ML estimates for known or invented materials

[ML-DFT (r2SCAN)] Ac2Be2O5 (space group C2/c, No. 15), temperature: 300: directionally averaged lattice thermal conductivity κl at room temperature for a monoisotopic composition (Peierls–Boltzmann equation, r2SCAN) = 2.07 W/mK